{"compound": "orthorhombic TaV4B6", "space_group": "Cmmm", "method": "ML-r²SCAN, quasi-harmonic to first order", "average linear CTE at 300 K (r2SCAN) [10⁻⁶/K]": 5.3}
{"compound": "non-crystalline B31.5Ga10.5O48.2N9.9", "method": "ML-r2SCAN", "remark": "a learned potential made the glass", "static dielectric constant ε_0": 5.57}
{"compound": "triclinic Li3MgNbO5", "space_group": "P-1", "method": "ML-HSE06", "predicted energy gap [eV]": 5.37}
{"compound": "Li3TaO4", "space_group": "I4/mmm", "system": "Li on Ta's site, in the growth that favours it most", "method": "ML-r²SCAN with HSE06 band edges", "remark": "further charges may be stable", "formation energy ΔE_f with the Fermi level at the center of the bandgap [eV]": 2.15}
{"compound": "(112)-oriented tetragonal Zr4Eu2N surface", "space_group": "I4_1/amd", "method": "ML-RPBE", "DFT (RPBE) adsorption energy for H* [eV]": -0.96}
{"compound": "cubic Ti4Fe7Si15B6", "space_group": "Fm-3m", "method": "ML-r²SCAN, quasi-harmonic to first order", "average linear CTE at 300 K (r2SCAN) [10⁻⁶/K]": 8.5}
{"compound": "trigonal Ge2Mo3W3S14", "space_group": "P-3m1", "method": "ML-r²SCAN+rVV10", "shear modulus of elasticity [GPa]": 36.2}
{"compound": "SrPd2Bi2", "space_group": "P4/nmm", "method": "ML-HSE06", "predicted energy gap [eV]": 0.00}
{"compound": "monoclinic CsAlS2", "space_group": "C2/c", "method": "ML-r2SCAN", "shear modulus of elasticity [GPa]": 8.4}
{"compound": "non-crystalline Ba22.7Hf22.7O27.3N27.3", "method": "ML-r2SCAN", "remark": "a learned potential made the glass", "static dielectric constant ε_0": 17.2}
{"compound": "orthorhombic BGSe (BaGa4Se7)", "space_group": "Pmn2_1", "method": "ML-r²SCAN+rVV10", "average electron effective mass [m_e]": 0.37}
{"compound": "GaAs/In0.75Ga0.25As heterojunction on a (001) AlAs0.6875Sb0.3125 substrate", "method": "ML-HSE06 with spin–orbit coupling", "remark": "this method failed a lab check", "valence-band offset (first layer minus the second layer) [eV]": 0.00}
{"compound": "tetragonal BaTiO3(110)/orthorhombic LaScO3(100) heterointerface", "method": "ML-r²SCAN+rVV10 with HSE06 band edges", "valence-band offset (film minus the substrate) [eV]": 0.08}
{"compound": "Ba8In", "space_group": "I4/mmm", "system": "(001) surface", "method": "an ML model of the study of adsorption in HSE06+D4 (starting from r²SCAN's structures)", "hydrogen adsorption energy E_ads at the HSE06-D4 level [eV]": -0.77}
{"compound": "tetragonal Mg2CoZnSe4", "space_group": "I-42m", "method": "ML-r²SCAN and r²SCAN+rVV10", "static dielectric constant κ": 7.8}
{"compound": "(100)-oriented cubic SrYB12 surface", "space_group": "Fm-3m", "method": "ML-r2SCAN", "vacuum work function [eV]": 3.62}
{"compound": "WSi2N4 monolayer/PdBi2", "method": "ML-r²SCAN+rVV10 with HSE06 band edges", "remark": "this method failed a lab check", "barrier height Φ_Bn [eV]": 0.69}
{"compound": "MnAs2Se4", "space_group": "C2/m", "system": "(10-1) surface", "method": "ML-r²SCAN+rVV10", "E_vac − E_VBM [eV]": 4.93}
{"compound": "cubic copper (Cu)", "space_group": "Fm-3m", "system": "dilute limit of P doping", "method": "ML-r2SCAN", "solution enthalpy referenced to the pure solute element [eV]": 0.19}
{"compound": "rhombohedral SrTi(BO3)2", "space_group": "R-3", "method": "ML-r2SCAN", "static dielectric constant κ": 15.0}
{"compound": "hexagonal carbon (C)", "space_group": "P6_3/mmc", "system": "dilute limit of In doping", "method": "ML-r²SCAN+rVV10", "solution enthalpy referenced to the pure solute element [eV]": 7.61}
{"compound": "triclinic Cd3Nb(H2PO3)8·4H2O", "space_group": "P1", "system": "neutral H monovacancy, under hydrogen-rich conditions", "method": "ML-r2SCAN", "formation enthalpy [eV]": 0.19}
{"compound": "non-crystalline germanium-silicon-selenium (6 at.% Ge, 10 at.% Si and 84 at.% Se)", "method": "ML-HSE06", "remark": "a learned potential made the glass", "predicted band gap excluding tail states [eV]": 2.41}
{"compound": "ErPt3/InP(001) stack", "method": "ML-r2SCAN", "interface energy per unit area [J/m2]": 0.20}